Estimates, from a fitted model

# ML-estimated refractive index; ML-estimated volume per atom V₀ [Å³]; ML-estimated band gap [eV]; ML-estimated Debye temperature [kelvin]
Rb2Sr2S3O12: 1.56 15.27 7.42 307
Zn$_{2}$Ge$_{3}$Pb$_{4}$SeO$_{15}$: 2.01 14.81 3.54 266
Cu$_{6}$H$_{2}$Pd$_{3}$C$_{19}$N$_{20}$: 1.85 16.07 3.31 218
N$_{2}$H$_{8}$TeCl$_{4}$: 1.79 14.11 2.98 213
SrSc2Si2O8: 1.78 12.25 6.15 582
CeO$_{1.4}$S$_{0.6}$: 2.39 16.50 2.43 377
KHC2N2: 1.41 17.94 6.65 180
Te$_{3}$N: 4.19 27.3 0.71 147
Ba3Pr2B4Se12: 2.48 26.0 2.41 196
magnesium chloride diammoniate (Mg(NH$_{3}$)$_{2}$Cl$_{2}$): 1.59 11.56 6.57 376
(NH4)2GeBr6: 1.78 17.26 3.26 184
Ca2Fe10B4O23: 2.20 10.13 2.14 585
La$_{5}$Ti$_{4.9}$Si$_{0.1}$O$_{17.05}$: 2.30 12.44 3.71 468
RuScKO$_{4}$: 2.25 13.87 0.99 381
Au$_{2}$Rb$_{2}$SF$_{12}$: 1.48 16.53 2.72 152
Ag$_{2}$TeCl$_{4}$: 2.10 26.0 2.49 132
CuAl$_{0.9}$In$_{0.1}$S$_{2}$: 2.45 18.75 3.14 364
RhBi$_{3}$Br$_{12}$: 2.44 32.5 1.57 117
Ca$_{0.361}$Zn$_{0.019}$Sr$_{0.31}$Ba$_{0.31}$F$_{2}$: 1.46 15.86 10.04 353
cubic Mg$_{0.986}$Te$_{0.755}$Sb$_{0.0648}$As$_{0.1943}$ (space group F-43m, #216): 2.44 31.0 2.37 218
Li$_{3}$Bi$_{0.04}$Sb$_{0.96}$B$_{0.059}$O$_{4.089}$: 1.80 9.51 4.19 528
SmY3B9Br3O18: 1.75 12.83 5.50 428
NaIO$_{7}$K$_{6}$: 1.65 17.58 2.95 318
FeH2MoO5: 1.91 11.51 2.30 337